# Values estimated by a neural network (not calculations)

We ran ML-r²SCAN on TlBSiO4 [P21/c] (remark: without LO-TO splitting) and found that its ω_max(Γ) is 1260 cm⁻¹. We ran ML-r2SCAN+rVV10 on GaPtNaO4 [Imma] (remark: without LO-TO splitting) and found that its ω_max(Γ) is 663 cm⁻¹. We ran ML-r²SCAN on RbBrO2F2 [Pca21] (remark: without LO-TO splitting) and found that its ω_max(Γ) is 889 cm⁻¹. When PaTiHgLiO6 [Pc] is calculated with ML-HSE06 (remark: without LO-TO splitting), the ω_max(Γ) is 801 cm⁻¹. We ran ML-r2SCAN+rVV10 on La2CsBr7 [P-1] (remark: without LO-TO splitting) and found that its ω_max(Γ) is 179 cm⁻¹. When UCoSr2O6 [I-4] is calculated with ML-r2SCAN+U (remark: without LO-TO splitting), the ω_max(Γ) is 723 cm⁻¹. We ran ML-r²SCAN on MnZn4Se5 [Cm] (remark: without LO-TO splitting) and found that its ω_max(Γ) is 237 cm⁻¹. When BaAgCuSe2 [Cmme] is calculated with ML-r2SCAN+rVV10 (remark: without LO-TO splitting), the ω_max(Γ) is 240 cm⁻¹.